Estimated by a model fitted to DFT

Compound  Case  Method  Remark  Result
bixbyite In2O3  Ca_In-F_i pair  ML-HSE06  -  Fermi-level-dependent binding energy at the conduction band's bottom -0.02 eV
diamond  Al on the C sublattice with substitutional Ba on the C site as its nearest neighbour  ML-predicted HSE06  shallow levels aren't counted  E(+3/+2) − E_VBM 0.05 eV
tetragonal SrTiO3  C atom occupying an O site next to Ta replacing a Ti atom  ML-estimated HSE06  -  binding energy (attraction positive) for C_O(+4) + Ta_Ti(+1) → C_O–Ta_Ti(+5) -0.17 eV
tetragonal ZrO2  S on the O site paired with a O vacancy in the +2 charge state  ML-r2SCAN  -  migration barrier 1.64 eV